Machine-learning estimates, not calculations

| formula | method | remark | interface separation energy [J/m^2] |
|---|---|---|---|
| Pbam Bi2Al4O9(100) on P-4m2 AlInAs2(112) [zincblende (110)] | estimated r2SCAN+rVV10 | - | 0.7 |
| film of NbB2(10-11) [P6/mmm] on HfO2(100) [P4_2/nmc] | estimated r2SCAN+rVV10 | this method failed a lab check: work of separation | 1.6 |
| film of AgCl(100) [Fm-3m] on Ba3P4(110) [Fdd2] | estimated r2SCAN+rVV10 | - | 1.3 |
| film of PtSe2(0001) [P-3m1] on SrPd5(10-10) [P6/mmm] | estimated r2SCAN+rVV10 | - | 1.4 |
| film of YGa2(10-11) [P6/mmm] on Bi2S3(100) [Pnma] | estimated r2SCAN+rVV10 | this method failed a lab check: work of separation | 1.1 |
| film of Pd2B(110) [Pnnm] on Ag(100) [Fm-3m] | estimated r2SCAN+rVV10 | - | 2.3 |
| film of Ta3S2(010) [Aem2] on GaP(110) [F-43m] | estimated r2SCAN+rVV10 | this method failed a lab check: work of separation | 0.3 |
| P4/nmm HfSiS(001) on P63/mcm Nb5N6(10-10) | estimated r2SCAN+rVV10 | - | 1.9 |